1. Ag(111) on SrF2(111) (fluorite structure): ML-r2SCAN+rVV10 with HSE06 band edges electron barrier 3.66 eV
2. amorphous Zr73Ni27: ML-DFT-r2SCAN (remark: a learned potential made the glass; the modulus is about 15% above a fully relaxed glass's) Young's modulus 70 GPa